Approximate values from a learned model for known or invented materials:

Q: What does ML-r2SCAN+rVV10 give for gold(001) deposited on potassium chloride (110) (rock salt structure) (remark: this method failed a lab check)?
A: The work of separation is 0.4 J m-2.